Estimates, from a fitted model

ML-estimated direct gap [eV]
Hg3Se2F2 is 2.97
Tl2Te2.94S0.06 (space group C2/c) is 0.70
WBi3Ag3Cl18 is 2.83